At the ML-r2SCAN meta-GGA level, tetragonal NiCu5Zn2 (#139) shows a reflectance (dip in reflectance) of 55.3 %.
At the ML-r2SCAN+rVV10 level, monoclinic K5Ca2S5 (#12) shows a reflectance (dip in reflectance) of 8.8 %.
At the ML-r2SCAN meta-GGA level, LaMnCu12Ni12 (Immm) shows a reflectance (dip in reflectance) of 54.2 %.
According to ML-r2SCAN meta-GGA, tetragonal Al4AgGa5 (#123) has a reflectance (dip in reflectance) of 81.0 %.
According to ML-r2SCAN meta-GGA, monoclinic MnV11Cr2Co2 (#11) has a reflectance (dip in reflectance) of 57.3 %.
According to ML-r2SCAN meta-GGA, tetragonal AlRh2Ge (#123) has a reflectance (dip in reflectance) of 44.0 %.
At the ML-r2SCAN meta-GGA level, hexagonal LaPt3Zn2 (#191) shows a reflectance (dip in reflectance) of 52.5 %.
According to ML-r2SCAN meta-GGA, tetragonal Zr12Zn3Sn (#123) has a reflectance (dip in reflectance) of 51.2 %.
At the ML-r2SCAN meta-GGA level, tetragonal YMg4Cu2 (#136) shows a reflectance (dip in reflectance) of 63.3 %.
At the ML-r2SCAN meta-GGA level, cubic Mn2Co6C (#225) shows a reflectance (dip in reflectance) of 50.8 %.
At the ML-r2SCAN meta-GGA level, monoclinic Ca2AlSn (#11) shows a reflectance (dip in reflectance) of 41.3 %.
At the ML-r2SCAN meta-GGA level, Sc2Ti5Nb6S3N3 (Cmcm) shows a reflectance (dip in reflectance) of 48.8 %.
According to ML-r2SCAN meta-GGA, Mg2CZr (P63/mmc) has a reflectance (dip in reflectance) of 42.7 %.
At the ML-r2SCAN meta-GGA level, Sr2Mn4CoRu (Immm) shows a reflectance (dip in reflectance) of 44.7 %.
According to ML-r2SCAN meta-GGA, cubic BaTiCuGa (#216) has a reflectance (dip in reflectance) of 39.8 %.
According to ML-r2SCAN meta-GGA, tetragonal Ta2In5F10 (#139) has a reflectance (dip in reflectance) of 23.4 %.
At the ML-r2SCAN meta-GGA level, tetragonal Sr5Rh4Cu (#123) shows a reflectance (dip in reflectance) of 40.3 %.
At the ML-r2SCAN meta-GGA level, tetragonal Y5Rh4Ir (#123) shows a reflectance (dip in reflectance) of 31.7 %.
At the ML-r2SCAN meta-GGA level, orthorhombic Sc2AgB6 (#55) shows a reflectance (dip in reflectance) of 37.7 %.
According to ML-r2SCAN meta-GGA, tetragonal Mn2V15Fe4W3 (#139) has a reflectance (dip in reflectance) of 55.1 %.
According to ML-r2SCAN meta-GGA, Mo5Si2 (I-4m2) has a reflectance (dip in reflectance) of 55.1 %.
At the ML-r2SCAN meta-GGA level, cubic In2TaAl (#225) shows a reflectance (dip in reflectance) of 49.3 %.
At the ML-r2SCAN+rVV10 level, Sn3Bi10Sb14 (P2/m) shows a reflectance (dip in reflectance) of 76.1 %.
At the ML-r2SCAN meta-GGA level, cubic Dy5Al24 (#217) shows a reflectance (dip in reflectance) of 68.1 %.